Machine-learning estimates for materials that may not exist (not first-principles results):

amorphous silicon scandium lanthanum oxide (Si$_{0.5}$Sc$_{0.26}$La$_{0.24}$O$_{1.75}$)
functional: ML-r2SCAN meta-GGA
remark: a learned potential made the glass
energy of formation: -3.3 eV/atom

amorphous strontium magnesium titanium silicon oxide (Sr$_{0.34}$Mg$_{0.3}$Ti$_{0.22}$Si$_{0.14}$O$_{1.36}$)
functional: ML-r2SCAN meta-GGA
remark: a learned potential made the glass
energy of formation: -3.1 eV/atom